## strontium monotelluride (Fm-3m, #225), N_Te defect
ML-r2SCAN+rVV10 with HSE06 band edges results
remark: further charges may be stable
E(0/-) - E_VBM: 0.93 eV

## ordered CaSn0.5Si0.5P2 (I-4, #82), V_Si defect
ML-r2SCAN with HSE06 band edges results
remark: further charges may be stable
E(0/-) - E_VBM: 1.78 eV

## dicalcium stannate (Imma, #74), Ca_Sn defect
ML-DD-RSH-CAM results
remark: further charges may be stable
E(0/-) - E_VBM: 2.19 eV

## bixbyite gallium sesquioxide, Mg_Ga defect
ML-HSE06 hybrid DFT results
remark: further charges may be stable
E(0/-) - E_VBM: 0.75 eV

## In2F3 (C2/m, #12), V_F defect
ML-HSE06 hybrid DFT results
remark: further charges may be stable
E(0/-) - E_VBM: 1.38 eV

## Rb3PtO2 (Pnnm, #58), N_O defect
ML-r2SCAN with HSE06 band edges results
remark: further charges may be stable
E(0/-) - E_VBM: 1.83 eV

## Sr3Al2P4 (C2/c, #15), P_i defect
ML-HSE06 hybrid DFT results
remark: further charges may be stable
E(0/-) - E_VBM: 0.88 eV

## ordered InAs0.5P0.5 (I-42d, #122), Mg_In defect
ML-DD-RSH-CAM results
remark: further charges may be stable
E(0/-) - E_VBM: 0.00 eV